α-In2Se3 monolayer (octahedral indium down)/molybdenum disilicide (110) interface / ML-r²SCAN+rVV10 / unrelaxed work of separation: 1.2 J/m²
Na3LiU3S8 (R-3m) / ML-HSE06 with spin-orbit coupling where it matters / mean electron effective mass: 4 m_e
gold(111)/K2NiF4-type strontium orthotitanate (001) interface / ML-r²SCAN+rVV10 with HSE06 band edges / electron barrier: 2.1 eV
silicon(001) covered by yttrium dodecaboride, with As segregated at the interface / ML-DFT-r2SCAN / interface energy: 1.4 J/m²
O9Si4Sn (C2) / ML-DFT-HSE06 / electronic permittivity: 3.0
iridium(111)/rhombohedral perovskite-type lanthanum aluminate (10−14) interface / ML-r²SCAN+rVV10 with HSE06 band edges / electron barrier: 2.1 eV
HfS9Ta2Y2 (C2/m) / ML-r²SCAN+rVV10 / plasma frequency: 2.3 eV
Sr0.5Pb0.5Zr0.25Hf0.75O3/strontium hafnate heterojunction on GdScO3(001) / an ML model of a dielectric-dependent hybrid + SOC (remark: this method failed a lab check) / hole barrier from the first layer into the second: 1.3 eV
Mg2O4Zr (Imma) / ML-DFT-r2SCAN / bulk modulus: 146 GPa
tin monosulfide monolayer/bismuth(0001) interface / ML-r²SCAN+rVV10 with HSE06 band edges (remark: this method failed a lab check) / electron barrier: 1.0 eV
Zr4SnC2Se (P-6m2), (0001) surface / ML-DFT-r2SCAN / surface energy: 1.4 J/m2
Cu3F12Ni2Pd (P21/c) / ML-r²SCAN+U (remark: without LO-TO splitting) / highest zone-center phonon frequency: 554 cm-1
AsBaKO4 (P3m1), (11-20) face / ML-DFT-r2SCAN / ionization energy: 6.2 eV
spinel CdLu2Se4 / ML-DFT-HSE06 / formation energy: -1.7 eV/atom
F6LiScSr (P-31c) / ML-DFT-HSE06 / estimated band gap: 9.7 eV
Be15Cu8Ga8InS32 (P-4) / ML-HSEsol / formation energy: -0.9 eV/atom
CsCuHfS3 (Cmcm) / ML-DFT-r2SCAN / shear modulus: 29 GPa
amorphous B69Ag31 oxynitride with 50% N / ML-r²SCAN with HSE06's shift (remark: a learned potential made the glass; this method failed a lab check) / estimated Tauc gap: 3.5 eV
bilayer Ti5P2Te4 / ML-r²SCAN+rVV10 (remark: this method failed a lab check) / work of separation: 0.38 J/m²
GeNb7PdTa4Ti6 (P-3m1) / ML-DFT-PBEsol / phonon-limited resistivity at 300 K: 96 μΩ cm
Pm-3m MgAg(110) on C2/m Al2O3(100) / ML-r²SCAN+rVV10 with HSE06 band edges (remark: this method failed a lab check) / electron barrier: 1.8 eV
BiLiS2 (I41/amd) / ML-DFT-r2SCAN / hole mass: 0.15 m_e
MnSi2 (P6222), (10-10) face, from the bulk band edges / ML-DFT-HSE06 / ionization energy: 4.7 eV
amorphous Ge32As22Sb9Se37 (at.%) / an ML model of a learned potential / density: 4.8 g/cm³